# Machine-learning estimates for real and hypothetical materials

| Compound | Method | Remark | Static dielectric constant |
|---|---|---|---|
| amorphous germanium-silicon-arsenic-selenium (46 at.% Ge, 19 at.% Si, 8 at.% As and 27 at.% Se) | ML-DFT-r2SCAN | a learned potential made the glass | 17.0 |
| amorphous germanium-arsenic-tellurium-selenium (9 at.% Ge, 14 at.% As, 18 at.% Te and 59 at.% Se) | ML-DFT-r2SCAN | a learned potential made the glass | 12.8 |